ML estimates for known or invented materials (not first-principles results).

Calculations on CsCl-type NdZn(110) on an orthorhombic iron diselenide (010) substrate with ML-r²SCAN+rVV10 with HSE06 band edges (remark: this method failed a lab check; 4f levels left out) yield a Schottky barrier Φ_n of 1.17 eV.
With ML-r²SCAN, we obtain for a-HfSiO₄ with a largely disordered Ta₃Sr overlayer (remark: a learned potential made the glass; this method failed a lab check) an effective work function of the metal on the dielectric of 3.64 eV.
With ML-HSE06, we obtain for monoclinic Cu₂MgSiSe₃S (Cm, monoclinic) an ε(0) of 8.3.
With ML-r²SCAN, we obtain for tetragonal Zr₂NiRu (P4/mmm, tetragonal) a predicted bandgap of 0.00 eV.
Calculations on monoclinic Cu(PH₃)₂Cl (C2/c, monoclinic) with ML-r²SCAN and r²SCAN+rVV10 yield an ε(0) of 4.94.
Calculations on cubic BiLiSe₂ (Fm-3m, cubic) with ML-r²SCAN and r²SCAN+rVV10 yield an ε(0) of 149.
Calculations on hexagonal praseodymium bromide (10-10) grown on scandium arsenide (110) (F-43m) with ML-r²SCAN+rVV10 (remark: this method failed a lab check) yield an interfacial work of separation of 0.44 J/m2.
With ML-r²SCAN+rVV10 with HSE06 band edges, we obtain for 1L phosphorene in contact with ruthenium(10-11) (remark: this method failed a lab check) a Schottky barrier Φ_n of 0.55 eV.
Calculations on an O_Sb center in cubic ordered In₀.₂₅Al₀.₇₅Sb (P-43m, cubic) (growth conditions most conducive to defect formation) with ML-r²SCAN+rVV10 with HSE06 band edges (remark: further charges may be stable) yield a formation energy ΔE_f with the Fermi level at the center of the bandgap of 3.10 eV.
With ML-r²SCAN+rVV10 with HSE06 band edges, we obtain for a film of copper(001) on lanthanum phosphate (001) a Schottky barrier Φ_n of 3.05 eV.
Calculations on cubic titanium carbide (100) grown on chalcopyrite silver aluminum telluride (110) with ML-r²SCAN+rVV10 (remark: this method failed a lab check) yield an interfacial work of separation of 0.72 J/m2.
With ML-r²SCAN+rVV10, we obtain for Hf3AsS8 (R-3m) a G-modulus of 18.7 GPa.